Formula & Functional & Shortest nearest-neighbour distance across the interface [Å] \\
\hline
Si(110) with a LaLuO$_{3}$(100) overlayer & ML-r²SCAN+rVV10 & 1.71 \\
PtAl(100) with a V$_{2}$GaC(0001) overlayer & ML-r²SCAN+rVV10 & 2.47 \\
InGaAs$_{2}$(112) [zincblende (110)] with a NbC(100) overlayer & ML-r²SCAN+rVV10 & 2.34 \\
CaS(100) with an Au(100) overlayer, fit 2 & ML-r²SCAN+rVV10 & 2.65 \\
CaHCl(001) with a Ti$_{2}$GaN(0001) overlayer & ML-r²SCAN+rVV10 & 2.51 \\
Pmc21 InGaN2(010) [wurtzite (10-10)] on P63/mmc GaSe(0001) & ML-r²SCAN+rVV10 & 3.09 \\
Cu(100) with a Ti$_{6}$O(0001) overlayer, fit 4 & ML-r²SCAN+rVV10 & 2.45 \\
Pm-3m VRh3(110) on P3221 SiO2(10-10) & ML-r²SCAN+rVV10 & 1.85 \\
LaSF(001) with an Ag(111) overlayer & ML-r²SCAN+rVV10 & 2.68 \\
Im-3m Cs(110) on R3m WS2(0001) & ML-r²SCAN+rVV10 & 3.35 \\
InP(110) with a SrTiO$_{3}$(110) overlayer & ML-r²SCAN+rVV10 & 2.19 \\
Cr$_{3}$C(010) with a Li(111) overlayer & ML-r²SCAN+rVV10 & 2.38 \\
Ba$_{2}$Bi$_{2}$O$_{5}$(011) with a NbSi$_{2}$(0001) overlayer & ML-r²SCAN+rVV10 & 1.75 \\
NiGe(001) with a Ca(110) overlayer & ML-r²SCAN+rVV10 & 2.75 \\
TaRuSb(110) with a TiSb$_{2}$(101) overlayer & ML-r²SCAN+rVV10 & 2.64 \\
TlAsS$_{2}$(001) with a Sb$_{2}$Te(0001) overlayer & ML-r²SCAN+rVV10 & 3.32 \\
MgGeAs$_{2}$(100) with a ThGe(100) overlayer & ML-r²SCAN+rVV10 & 2.50 \\
ScAl$_{3}$N$_{4}$(010) [wurtzite (11-20)] with a Ru(10$\bar{1}$0) overlayer & ML-r²SCAN+rVV10 & 2.00 \\
Y$_{2}$MoO$_{6}$(100) with a CaO$_{2}$(001) overlayer & ML-r²SCAN+rVV10 & 2.20 \\
PbS(100) with an YCo$_{5}$(0001) overlayer & ML-r²SCAN+rVV10 & 2.25 \\
P63/mmc Os(0001) on I-42d CuGaS2(110), fit 2 & ML-r²SCAN+rVV10 & 2.33 \\
P3112 V6C5(0001) on P21/m Nb2Se3(10-1), fit 2 & ML-r²SCAN+rVV10 & 2.26 \\
RuP$_{2}$(101) with an InGaO$_{3}$(0001) overlayer & ML-r²SCAN+rVV10 & 1.64 \\
Sc$_{2}$O$_{3}$(100) with a monoclinic MoO$_{2}$(10$\bar{1}$) overlayer & ML-r²SCAN+rVV10 & 1.88 \\
NiF$_{2}$(101) with a Ti$_{6}$Ge$_{5}$(110) overlayer & ML-r²SCAN+rVV10 & 1.92 \\
HfO$_{2}$(001) (Pbca) with a TaAs(001) overlayer & ML-r²SCAN+rVV10 & 2.02 \\
R-3c Ti2O3(0001) on P3121 GaPO4(0001) & ML-r²SCAN+rVV10 & 1.90 \\
tetragonal MoO$_{2}$(100) with a CoPt(100) overlayer, fit 3 & ML-r²SCAN+rVV10 & 1.89 \\
SrF$_{2}$(111) with a Rh(100) overlayer & ML-r²SCAN+rVV10 & 2.27 \\
AgAlTe$_{2}$(110) with a LaOS(111) overlayer & ML-r²SCAN+rVV10 & 1.76 \\
HfB$_{2}$(10$\bar{1}$1) with a P(010) overlayer & ML-r²SCAN+rVV10 & 2.03 \\
InGa$_{3}$N$_{4}$(010) [wurtzite (11-20)] with a Cu$_{2}$ZnSnS$_{4}$(100) overlayer & ML-r²SCAN+rVV10 & 1.86 \\